Values estimated by a neural network (not simulated directly).

Calculations on Pd<sub>2</sub>CoTe<sub>3</sub> (Pmm2) with ML-r2SCAN yield a solar absorptance of an opaque sample of 41.5 %.
With ML-r2SCAN+U, we obtain for W<sub>2</sub>ZnLa<sub>2</sub>Ba<sub>2</sub>O<sub>12</sub> (R-3m) a m<sub>e</sub>* (∥ ab) of 1.91 m_0.
With ML-r2SCAN, we obtain for Mn3Cu6GePd6 (P-31m) an elastic constant C<sub>13</sub> of 97 GPa.
Calculations on CoSi<sub>3</sub>P<sub>3</sub> (P2<sub>1</sub>) with ML-r2SCAN yield a shear wave velocity of 5.34 km/s.
Calculations on GaRu<sub>6</sub>Zr<sub>2</sub> (Fm-3m) with ML-r2SCAN yield an interband part of Im ε(ω) at a photon energy of 1.5 eV of 33.3.
Calculations on CdBeSi<sub>2</sub>As<sub>4</sub> (I-4) with ML-r2SCAN+rVV10 shifted to the HSE06 gap yield an ordinary refractive index at 589 nm of 3.72.
Calculations on AgTbRaTe<sub>3</sub> (Cmcm) with ML-HSE06 (remark: 4f levels left out) yield an estimated SOC-corrected band gap of 1.17 eV.
Calculations on LiSiO<sub>3</sub> (P-1) with ML-r2SCAN yield an estimated minimum vertical band gap in the presence of SOC of 4.62 eV.
With ML-r2SCAN, we obtain for Ni<sub>2</sub>Ga<sub>6</sub>La<sub>3</sub>Ca<sub>3</sub> (P-1) an elastic constant C<sub>44</sub> of 34.1 GPa.
With ML-r2SCAN with HSE06 band edges, we obtain for C<sub>O</sub> in garnet-type Zn<sub>3</sub>Ca<sub>3</sub>Te<sub>2</sub>O<sub>12</sub> (remark: further charges may be stable) a (0/-) charge transition level below the CBM of 0.78 eV.
With ML-r2SCAN+U shifted to the HSE06 gap, we obtain for GeVB<sub>2</sub>S<sub>6</sub> (R-3) an index of refraction at 589 nm of 3.02.
With ML-r2SCAN, we obtain for ZnY<sub>5</sub> (R32) a largest phonon DOS gap of 4 1/cm.
Calculations on SnSr<sub>2</sub>Te<sub>2</sub>S<sub>2</sub> (P2<sub>1</sub>/m) with ML-r2SCAN + SOC yield a r2SCAN+SOC band gap of 0.62 eV.
Calculations on Ac<sub>2</sub>SiSe (P6/mmm) with ML-r2SCAN yield an interband part of Im ε(ω) at a photon energy of 3 eV of 6.84.
With ML-r2SCAN+rVV10, we obtain for In<sub>6</sub>PdSb<sub>2</sub> (P-62m) an average interband ε₂ between 800 and 2500 nm of 75.3.
Calculations on CdTl<sub>3</sub>Ce<sub>9</sub>Ba (R-3m) with ML-r2SCAN yield a Poisson's ratio of 0.249.